Within ML-r2SCAN+U, nickel lead palladium oxide (NiPbPdO<sub>6</sub>) in P-31c is found to have a logarithmic derivative of the magnetic moment with respect to volume of 0.66.
the Ag-Sn-Ni compound Ag<sub>3</sub>SnNi<sub>2</sub> in C2/m was studied in ML-r2SCAN+rVV10, where its logarithmic derivative of the magnetic moment with respect to volume equals 4.12.
Within ML-r2SCAN+U, strontium manganese nickel oxide (Sr<sub>2</sub>MnNi<sub>6</sub>O<sub>12</sub>) in P2<sub>1</sub> is found to have a logarithmic derivative of the magnetic moment with respect to volume of 0.49.
Within ML-r2SCAN+U, strontium iron tungsten oxide (Sr<sub>3</sub>FeWO<sub>7</sub>) in I4mm is found to have a logarithmic derivative of the magnetic moment with respect to volume of 0.11.
Within ML-r2SCAN+U, Ba<sub>3</sub>Sr<sub>9</sub>Ca<sub>3</sub>AcCo<sub>8</sub>O<sub>32</sub> in P-1 is found to have a logarithmic derivative of the magnetic moment with respect to volume of 0.17.
Within ML-r²SCAN, the Sn-Co-Bi compound Sn<sub>4</sub>CoBi<sub>2</sub> in Pm is found to have a logarithmic derivative of the magnetic moment with respect to volume of 5.94.
strontium nickel phosphide (SrNi<sub>2</sub>P<sub>4</sub>) in I4/mmm was studied in ML-r²SCAN, where its logarithmic derivative of the magnetic moment with respect to volume equals 2.80.
Within ML-r2SCAN+U, Hf3Mn8Zn3Ni9O34 in P3m1 is found to have a logarithmic derivative of the magnetic moment with respect to volume of 0.34.